Rough figures, taken from calculations and perturbed at random.

The value we adopt for the approximate DFT (r2SCAN) lowest energy found relative to the nearest pair (charge -3, 4.24 Å apart) of O-site C next to Hf-site Lu in m-hafnium oxide is about -0.44 eV.
Here the lowest energy found relative to the nearest pair (charge +1, 4.77 Å apart) for O-site F next to Hf-site Sn in baddeleyite-type hafnium oxide is given by approximate DFT (r2SCAN) as -0.03 eV.
For the lowest energy found relative to the nearest pair (charge 0, 4.37 Å apart) for Al-site Ga next to Al-site Ga in wurtzite aluminum nitride, the approximate DFT (r2SCAN) value is about 0.07 eV.
Modelling Cl on S's site next to W on Mo's site in 2H-MoS2 (P63/mmc) with approximate DFT (r2SCAN), one finds that the lowest energy found relative to the nearest pair (charge +1, 4.61 Å apart) is about -0.18 eV.
Turning to Ge-site Al next to O-site F in rutile germanium dioxide (P4₂/mnm, tetragonal), the approximate DFT (r2SCAN) lowest energy found relative to the nearest pair (charge 0, 4.41 Å apart) amounts to 0.58 eV.
Checked the approximate DFT (r2SCAN) lowest energy found relative to the nearest pair (charge -3, 4.48 Å apart) for Hf-site Al next to O-site C in ordered Hf₀.₅Zr₀.₅O₂ (Pc, monoclinic, long-range-ordered alloy) and got about 0.04 eV.
This section concerns Zr-site Ti next to a missing O atom in monoclinic zirconia (P2₁/c, monoclinic), whose lowest energy found relative to the nearest pair (charge +2, 3.61 Å apart) in approximate DFT (r2SCAN) is about 0.37 eV.
For Y-site Ca next to Y-site Ge in cubic yttrium oxide (Ia-3, cubic), we find the approximate DFT (r2SCAN) lowest energy found relative to the nearest pair (charge 0, 5.35 Å apart) to be 0.12 eV.
For reference, the approximate DFT (r2SCAN) lowest energy found relative to the nearest pair (charge 0, 4.44 Å apart) for S-site O next to a missing S atom in 2H-molybdenum disulfide is about 0.1 eV.
If you need the lowest energy found relative to the nearest pair (charge -3, 4.4 Å apart) for C on O's site next to Ga on Zr's site in monoclinic ZrO2 (P21/c), approximate DFT (r2SCAN) gives about 0.12 eV.
